Machine-learning estimates, not calculations

estimated HSE06 run on β-Si3N4, first-neighbour pair formed by substitutional In on the Si site and Mg substituting for Si (remark: shallow levels aren't counted) finished: 0/-1 charge-state transition energy above the VBM = 0.68 eV
ML-predicted HSE06 run on InGaZnO4 (P2/m), Fe_Ga-Lu_Zn complex, an ordered alloy (remark: shallow levels aren't counted) finished: ε(+1/0) above the valence band maximum = 2.31 eV
ML-HSE06 run on rutile SnO2, C-on-O substitution adjacent to La occupying one Sn site (remark: shallow levels aren't counted) finished: location of ε(+5/+3) above the valence band edge = 1.73 eV
surrogate HSE06 run on cubic Sc2O3 (Ia-3), Cl on O's site next to Zn on Sc's site (remark: shallow levels aren't counted) finished: +1/0 level relative to the VBM = 0.82 eV
ML-predicted HSE06 run on sinoite (Si2N2O), Se-on-N substitution directly beside Mo at a site normally held by Si (remark: shallow levels aren't counted) finished: transition level for +3/+2 relative to the VBM = 0.69 eV
ML-estimated HSE06 run on h-BN (P63/mmc), In_B-Na_i pair (remark: shallow levels aren't counted) finished: position of the 0/-1 level above the VBM = 3.92 eV
ML-predicted HSE06 run on α-Al2O3, P at an O site next to interstitial H (remark: shallow levels aren't counted) finished: transition level above valence band (+4/+2) = 1.51 eV
ML-HSE06 run on monoclinic ZrO2 (P21/c), Ba substituting for Zr paired with Ge at a Zr site (remark: shallow levels aren't counted) finished: -2/-4 level, VBM-referenced = 4.3 eV
ML-estimated HSE06 hybrid DFT run on diamond cubic Si (Fd-3m), Nb on Si's site next to interstitial vanadium (V, which isn't a vacancy) (remark: shallow levels aren't counted) finished: (+/2+) thermodynamic transition level above the valence band edge = 0.43 eV
estimated HSE06 run on cubic diamond (C), K at an interstitial site as a nearest neighbour of one H atom in an interstitial position (remark: shallow levels aren't counted) finished: E(+1/0) − E_VBM = 2.34 eV
ML-predicted HSE06 run on hexagonal La2O3, nearest-neighbour configuration of one Fe atom in place of a host La atom and a single Ca atom replacing La (remark: shallow levels aren't counted) finished: E(0/-1) − E_VBM = 1.09 eV
ML-estimated HSE06 run on wurtzite ZnO, S on O's site next to Te on O's site (remark: shallow levels aren't counted) finished: ε(+2/+1) above the valence band maximum = 0.55 eV
surrogate HSE06 run on 4H-SiC (P63mc), Lu atom occupying a C site next to substitutional N on the C sublattice (remark: shallow levels aren't counted) finished: ε(+3/+2) above the valence band maximum = 0.35 eV
ML-predicted HSE06 run on wurtzite GaN (P63mc), extra C atom between lattice sites and an interstitial Ga atom on neighbouring sites (remark: shallow levels aren't counted) finished: 0/-1 level, VBM-referenced = 3.19 eV
ML-estimated HSE06 run on monoclinic HfO2 (P21/c), Cu_i-H_i pair (remark: shallow levels aren't counted) finished: transition level for 0/-2 relative to the VBM = 5.2 eV
estimated HSE06 run on zircon-type ZrSiO4, extra Ni atom between lattice sites next to one Sc atom in place of a host Si atom (remark: shallow levels aren't counted) finished: +2/+1 thermodynamic level (from VBM) = 0.94 eV
ML-predicted HSE06 run on germanium, Pd_Ge-Li_i pair (remark: shallow levels aren't counted) finished: thermodynamic charge transition level (+1/0) from the valence band = 0.15 eV
estimated HSE06 run on monoclinic Ga2O3, nearest-neighbor pair of substitutional Re on the Ga sublattice and Al on the Ga site (remark: shallow levels aren't counted) finished: energy of the +1/0 transition above the valence band top = 3.61 eV
surrogate HSE06 run on α-quartz SiO2, complex of substitutional S on the O sublattice and Si substituting for O (remark: shallow levels aren't counted) finished: thermodynamic charge transition level (+1/0) from the valence band = 3.2 eV
estimated HSE06 run on bulk 2H-MoS2, Re occupying one Mo site as a nearest neighbour of the Lu_Mo substitutional defect (remark: shallow levels aren't counted) finished: (0/-1) level measured from the valence band maximum = 1.41 eV
ML-estimated HSE06 run on α-SnO (P4/nmm), single K atom replacing Sn with Ti substituting for Sn as its nearest neighbour (remark: shallow levels aren't counted) finished: transition level above valence band (0/-1) = 0.12 eV
ML-HSE06 run on bixbyite Y2O3, nearest-neighbour configuration of the Y monovacancy and Mn substituting for Y (remark: shallow levels aren't counted) finished: location of ε(+2/+1) above the valence band edge = 0.72 eV
estimated HSE06 run on hafnon (HfSiO4), W in place of one Si atom next to an Y_Hf substitution (remark: shallow levels aren't counted) finished: E(-3/-4) − E_VBM = 7.17 eV
ML-predicted HSE06 run on tetragonal SrTiO3, nearest-neighbor pair of a tantalum atom occupying a strontium site and substitutional iron on the titanium sublattice (remark: shallow levels aren't counted) finished: thermodynamic charge transition level (+5/+4) from the valence band = 0.22 eV
surrogate HSE06 run on fluorite CaF2, C on F's site next to Nb on Ca's site (remark: shallow levels aren't counted) finished: +2/+1 level, VBM-referenced = 4.35 eV
ML-HSE06 run on rock-salt MgO, F on O's site next to Sn on Mg's site (remark: shallow levels aren't counted) finished: thermodynamic +1/0 level above the valence band = 5.88 eV
ML-estimated HSE06 run on alpha-quartz GeO2, first-neighbour pair formed by substitutional La on the Ge site and substitutional Ta on the Ge site (remark: shallow levels aren't counted) finished: location of ε(+2/+1) above the valence band edge = 0.85 eV
ML-estimated HSE06 run on anatase TiO2 (I41/amd), Be_Ti-N_O pair (remark: shallow levels aren't counted) finished: transition level above valence band (+3/-3) = 2.62 eV
surrogate HSE06 run on bixbyite In2O3, sulfur substituting for oxygen next to tin substituting for indium (remark: shallow levels aren't counted) finished: +3/+1 ionization level above the VBM = 1.12 eV
ML-predicted HSE06 run on cubic GaAs, single W atom replacing Ga and Be at an interstitial site on neighbouring sites (remark: shallow levels aren't counted) finished: ε(0/-1) − E_V = 1.3 eV
ML-estimated HSE06 run on w-AlN, As atom occupying a N site next to a N_i interstitial (remark: shallow levels aren't counted) finished: transition level for +3/+2 relative to the VBM = 0.95 eV
surrogate HSE06 run on zinc-blende SiGe (F-43m), O_i interstitial beside an O_Si substitution, an ordered alloy (remark: shallow levels aren't counted) finished: +1/0 level relative to the VBM = 0.24 eV